## AlAg₂BSe₄ in I4̄, #82
ML-r2SCAN+rVV10 results
bulk modulus K: 70 GPa

## Tm15Mg4Cd2S24 in I-4
ML-r2SCAN results
bulk modulus K: 80 GPa